Estimates from a network trained on simulations for real and hypothetical materials.

formula	functional	remark	unrelaxed work of separation [J/m²]
Zn<sub>3</sub>Sb on a-ZrO<sub>2</sub>	ML-r²SCAN	a learned potential made the glass	0.79
crystalline AuPt on amorphous ZrO2 with 7 O/nm² between them	ML-r²SCAN	a learned potential made the glass	2.17
largely disordered Zr<sub>3</sub>Zn on a-Al<sub>2</sub>O<sub>3</sub>, interfacial oxygen 4.5 nm⁻²	ML-r²SCAN	a learned potential made the glass	3.05
Al3Pd on amorphous ZrO2	ML-r²SCAN	a learned potential made the glass	2.01
crystalline Ta<sub>3</sub>Mo on a-HfO<sub>2</sub>	ML-r²SCAN	a learned potential made the glass	3.22
largely disordered AlBa on a-SiO<sub>2</sub>	ML-r²SCAN	a learned potential made the glass	2.42
crystalline Mo<sub>3</sub>Ti on a-HfO<sub>2</sub>	ML-r²SCAN	a learned potential made the glass	2.92
AuMn on a-Al<sub>2</sub>O<sub>3</sub>	ML-r²SCAN	a learned potential made the glass	0.66
crystalline MoWN2 on amorphous SiO2	ML-r²SCAN	a learned potential made the glass	1.12
crystalline Ru on amorphous SiO2	ML-r²SCAN	a learned potential made the glass	0.71
largely disordered RuZr on a-Al<sub>2</sub>O<sub>3</sub>, interfacial oxygen 7 nm⁻²	ML-r²SCAN	a learned potential made the glass	3.11
crystalline TaWN2 on amorphous ZrO2	ML-r²SCAN	a learned potential made the glass	1.37
TcNb on a-ZrO<sub>2</sub>	ML-r²SCAN	a learned potential made the glass	3.13
V3Ti on amorphous HfO2	ML-r²SCAN	a learned potential made the glass	3.82
Zr<sub>3</sub>Fe on a-Al<sub>2</sub>O<sub>3</sub>	ML-r²SCAN	a learned potential made the glass	3.37
largely disordered Ni3Zr on amorphous HfO2 with 7 O/nm² between them	ML-r²SCAN	a learned potential made the glass	3.59